Machine-learning estimates, not calculations

## polar orthorhombic HfO2, single F atom replacing O and the Lu_Hf substitutional defect side by side
ML-predicted HSE06 results
association energy for F_O(-1) + Lu_Hf(-1) → F_O–Lu_Hf(-2): 0.22 eV

## 4H-SiC, 1NN complex of the Ti-on-Si substitution with a single Sn atom replacing Si
ML-predicted HSE06 results
binding energy (positive if they attract) (Sn_Si(0) + Ti_Si(-1) → Sn_Si–Ti_Si(-1)): -0.01 eV

## diamond, complex of strontium replacing a carbon atom and an oxygen interstitial
surrogate HSE06 results
binding energy for Sr_C(-1) + O_i(0) → Sr_C–O_i(-1): 2.95 eV

## germanium, As on Ge's site next to interstitial Be
estimated HSE06 results
binding energy for E_F pinned at mid-gap: 0.4 eV